Cu1 Pd3 Zn1 [P2, no. 3]; ML-r²SCAN; ε2^inter(1.5 eV) 26.5
Cr5 Mo1 O24 Sc4 [Cmm2, no. 35]; ML-r2SCAN+SOC; spin-splitting coefficient α for conduction electrons 0.0448 eV Å
Au3 In5 Ir2 Ni1 Sr2 [P1, no. 1]; ML-r²SCAN; imaginary part of the relative permittivity at 633 nm 14.9
LaAuCuPt5 [P3m1]; ML-r²SCAN; elastic modulus c44 46.4 GPa
InZnCr4 [C2/m]; ML-r²SCAN; ε2^inter(1 eV) 23.9
Zr2Ni3Ge [Cmmm]; ML-r²SCAN; B 161 GPa
Ca2 Mo1 O6 Zn1 [Fm-3m, no. 225]; ML-r²SCAN; atomization energy per atom 5.36 eV/atom
Ba2Bi2O2Se3 [C2/m]; ML-r²SCAN; αe 1.97